## NiAl3SiN5 (P-42m), Ni self-interstitial
an ML model of the study of a defect (r²SCAN, against HSE06's band edges, with one trapped carrier's self-interaction removed) results
remark: further charges may be stable
defect formation energy E_f (E_F at midgap, most favorable chemical potentials): 3.67 eV